Output of a DFT surrogate for known or invented materials (not simulated directly).

With ML-r2SCAN meta-GGA, we obtain for Cs2RbF3 (C2/m) a m_h of 4.3 m₀.
With ML-r2SCAN+U, we obtain for Li2Fe5SbAu2O12 (C2) a m_h of 3.20 m₀.
Calculations on cubic Rb₂CuAg₃TeSe₂ (No. 216) (carriers: both) with ML-HSE06 with spin-orbit coupling where it matters, averaged at 300 K, over all directions yield an average hole effective mass (HSE06) of 0.51 m₀.
With ML-r2SCAN meta-GGA, we obtain for tetragonal Sr₃Ga₂Ge₂Ir₂O₁₄ (No. 76) a m_h of 7.2 m₀.